CdGaInO₄ (Cmcm), substitutional Cr on the Ga site (Cr_{Ga})
functional: ML-r2SCAN with HSE06 band edges
remark: further charges may be stable
(+/0) donor level above the valence band: 2.19 eV

AlN (aluminum nitride) (P6₃mc), substitutional Si on the Al site (Si_{Al})
functional: ML-hybrid DFT (HSE06)
remark: further charges may be stable
(+/0) donor level above the valence band: 5.41 eV